Surrogate-model predictions for materials that may not exist.

ML-r2SCAN+rVV10 run on Sn2Ge4O9F2(110) surface [C2/m] finished: surface energy per unit area = 0.59 J m-2
ML-HSE06 + SOC run on GaAs/In0.6875Al0.1875Ga0.125P on In0.75Al0.25As(001) (remark: this method failed a lab check) finished: valence band step from the second layer to the first layer = 0.57 eV